Within ML-r²SCAN, Al14Pt4Rh4Au (Immm) is found to have a ΔE_f of -0.90 eV/atom.
Within ML-r²SCAN, a MgRh/boron phosphide (001) Schottky junction is found to have a specific interface energy γ_i of 0.62 J/m2.
Sc3InSe6 (10-1) (No. 15) was studied in ML-r²SCAN+rVV10, where its ionization potential (IP) equals 5.91 eV.
NiRh3Pt2 (102) (No. 123) was studied in ML-r²SCAN, where its surface formation energy equals 2.17 J/m2.
SrBe2P2 (101) (No. 139) was studied in ML-r²SCAN, where its ionization potential (IP) equals 4.63 eV.
Within ML-r²SCAN, cadmium cobaltite (110) (No. 91) is found to have an ionization potential (IP) of 4.91 eV.
Li4FeCo3Ge7O20 (No. 4) was studied in ML-HSE06, where its estimated bandgap energy equals 2.46 eV.
Within ML-r²SCAN+rVV10, amorphous 66.7Al2O3·29.1HfO2·4.3Lu2O3 (remark: a learned potential made the glass) is found to have a Young's modulus of 154 GPa.
Within ML-r²SCAN, Be19B2C9 (11-20) (No. 160) is found to have a surface formation energy of 2.04 J/m2.
Hf2TiN4 (No. 12) was studied in ML-PBEsol, where its estimated bandgap energy equals 0.43 eV.
Within ML-r²SCAN, Tb2SbO2 (301) (No. 139) is found to have a work function of 3.61 eV.
GaAs0.4375Sb0.5625/AlP on In0.125Ga0.875As(001) was studied in ML-HSE06+SOC (remark: this method failed a lab check), where its valence band offset ΔE_v (positive if lower in the second layer) equals 1.52 eV.
Sc3In on 3C-SiC(110) was studied in ML-r²SCAN with HSE06 band edges (remark: this method failed a lab check), where its barrier height Φ_Bn equals 0.49 eV.
Within ML-r²SCAN+rVV10 with HSE06 band edges, Fm-3m BaF2(110) on Pbca PdS2(001) is found to have a valence band offset ΔE_v (positive if lower in the substrate) of -3.31 eV.
Within ML-r²SCAN with HSE06's shift, amorphous Zr oxynitride with 49% N (remark: a learned potential made the glass; this method failed a lab check) is found to have an estimated Tauc optical gap of 2.97 eV.
amorphous 68SiO2·28.9MgO·3.1Ta2O5 was studied in ML-r²SCAN (remark: a learned potential made the glass), where its estimated electronic gap counting tail states equals 4.21 eV.